* ScAl3N4 (010) [wurtzite (11-20)]/SnSe (100) (Pnma): ML-r2SCAN+rVV10 with HSE06 band edges valence band offset Ev(film) − Ev(substrate) -1.89 eV
* triclinic Ca9La3Zn12Pd4Br8 [P1]: ML-r²SCAN modulus of elasticity in shear 16.2 GPa
* hexagonal Hf5Si(0001) surface [P-62m]: ML-RPBE RPBE-calculated oxygen adsorption energy ΔE_O* -3.19 eV
* Ce (001)–scheelite-structured PbWO4 (001) interface: ML-r2SCAN+rVV10 (remark: this method failed a lab check) work of interfacial separation per unit area 1.88 J m-2
* hexagonal La2Fe6Co6As7 [P-6]: ML-r²SCAN E_f -0.35 eV per atom
* 74TiO2·26SnO2 glass: ML-r²SCAN (remark: a learned potential made the glass) low-frequency dielectric constant 24.7
* tetragonal Ag2MgGeS4 [I-4], substitutional Li impurity at the Mg site (Li_Mg): ML-r2SCAN with HSE06 band edges (remark: further charges may be stable) (0/-1) charge transition level above the VBM 0.32 eV
* La3Cr on amorphous Al2O3: ML-r²SCAN (remark: a learned potential made the glass; this method failed a lab check) effective work function (EWF) 3.40 eV
* ZnCuIrO6 [P1]: ML-HSE estimated band gap Eg 1.15 eV
* tetragonal Tb2Ti2O5S2 [I4/mmm], substitutional N impurity at the O site (N_O): ML-DD-RSH-CAM (remark: further charges may be stable; 4f levels left out) (0/-1) charge transition level above the VBM 0.26 eV
* AlP (100) deposited on Ge (110), fit 4: ML-r2SCAN+rVV10 (remark: this method failed a lab check) interface separation energy 2.01 J m-2
* Ge46Te11S43 glass: ML-r2SCAN with HSE06's shift (remark: a learned potential made the glass; this method failed a lab check) estimated E_Tauc 0.91 eV
* crystalline AuBe–a-HfO2 interface, with 4.5 interfacial O atoms per nm²: ML-r²SCAN (remark: a learned potential made the glass; this method failed a lab check) effective work function (EWF) 4.35 eV
* Sb19Te58S23 glass: ML-r2SCAN+rVV10 (remark: a learned potential made the glass) Young's modulus (Y) 19.7 GPa
* trigonal Al4Te3CO16 [P-3]: ML-r2SCAN+rVV10 incompressibility 103 GPa
* monoclinic Mn7Al2Bi6 [C2/m], Bi_Mn + Mn_Bi antisite pair, charge: 0: ML-r²SCAN antisite pair formation energy (nearby sites) 1.59 eV
* YCu2 on SiGe(110): ML-r2SCAN with HSE06 band edges (remark: this method failed a lab check) Schottky barrier Φn 0.56 eV
* NiTe2 contact to 1L TiS3: ML-r2SCAN+rVV10 unrelaxed work of adhesion 0.34 J m-2
* orthorhombic CaSi6(100) surface [Cmcm]: ML-r²SCAN surface formation energy 0.85 J m-2
* Ge52Sb5Se7S36 glass: ML-r2SCAN with HSE06's shift (remark: a learned potential made the glass; this method failed a lab check) estimated E_Tauc 0.67 eV
* Al29Mo28Y16P27 glass: ML-r²SCAN (remark: a learned potential made the glass; the modulus is about 15% above a fully relaxed glass's) Young's modulus (Y) 131 GPa
* trigonal Ba2GeRu3O13 [P3m1]: ML-HSE estimated band gap Eg 1.70 eV
* WIr3–CdSe (000-1) interface: ML-r2SCAN with HSE06 band edges (remark: this method failed a lab check) Schottky barrier Φn 0.24 eV
* GaAs1−xPx (x = 0.875)–GaAs1−xPx (x = 0.5625) heterointerface, strained to AlAs0.1875P0.8125 (001): ML-HSE06 + spin-orbit coupling (remark: this method failed a lab check) conduction band offset Ec(second layer) − Ec(first layer) 0.11 eV
* rhombohedral Co5Al(01-15) surface [R3m]: ML-r²SCAN surface formation energy 2.34 J m-2
* monoclinic C10H11V3O [Cc]: ML-r2SCAN+rVV10 modulus of elasticity in shear 9.4 GPa
* monoclinic K4NaNb5O15 [Pm]: ML-r²SCAN CBM effective mass 0.63 mₑ
* Rb2Tl2V2O7 [P-3m1]: ML-r²SCAN ε∞ (r2SCAN) 3.69
* rhombohedral Al9O3N7 [R3m]: ML-r²SCAN hole effective mass mp* 2.12 mₑ
* monoclinic Zn2HfGeO6 [P21/c]: ML-r2SCAN+rVV10 incompressibility 218 GPa
* orthorhombic MgInGaHgI6 [Cmm2]: ML-HSE estimated band gap Eg 2.36 eV
* Na5AlO4 [P-42m], (100) surface: ML-r²SCAN surface formation energy 0.71 J m-2